Estimated by a model fitted to DFT

According to ML-predicted HSE06, a pair made of substitutional chlorine on the silicon site and substitutional sulfur on the carbon site (ClSi–SC) in 3C-SiC has a pair binding energy (neutral pair from neutral constituents, energy cost of separating the pair) of 2.48 eV. At the surrogate HSE06 level, a pair made of substitutional selenium on the oxygen site and substitutional silicon on the hafnium site (SeO–SiHf) in monoclinic HfO₂ (P2₁/c) shows a pair binding energy (E_F = E_v + E_g/2, energy cost of separating the pair) of 1.87 eV.